Machine-learning estimates for materials that may not exist (not calculations).

With ML-r2SCAN+rVV10, we obtain for a (010) slab of Ga5PN6 (#36) an ionization energy of 5.62 eV. Calculations on AgLa2O4 (#14) with ML-r²SCAN yield an electronic permittivity by r2SCAN of 5.62.